Estimated by a model fitted to DFT

{"formula": "Be(0001)/SiO₂(100) (rutile structure) stack", "xc": "ML-predicted r2SCAN+rVV10", "remark": "this method failed a lab check: a work of adhesion's change between two substrates", "ideal work of separation (W_sep) [J/m^2]": 0.15}